ML estimates for real and hypothetical materials (not simulated directly)

- P in Cu at 700 K: ML-DFT (r2SCAN) grain boundary segregation free energy -0.85 eV